Approximate values: calculated results with some random noise added.

The approximate r2SCAN with HSE06 band edges number for the electron barrier height of a PdH/SiGe(001) stack (remark: this method failed its lab check) is about 0.5 eV.
In the approximate r2SCAN with HSE06 band edges description of a ZrSi2/c-BN(110) stack (remark: this method failed its lab check), the electron barrier height is about 3.3 eV.
If approximate r2SCAN with HSE06 band edges is used for a Pt3Sn/InGaP2(001) stack (remark: this method failed its lab check), the resulting electron barrier height is about 1.0 eV.
Next is a TaC/Ga2AsP(110) stack (remark: this method failed a lab check: a barrier's change between two contacts on one III–V crystal; this method failed a lab check: a barrier's change between two nitrides or other such compounds on Si or Ge), where approximate r2SCAN with HSE06 band edges puts the electron barrier height at about 1.14 eV.
The approximate r2SCAN with HSE06 band edges prediction for the electron barrier height of a CoSi2/N-terminated diamond(110) stack (remark: this method failed its lab check) is about 2.72 eV.
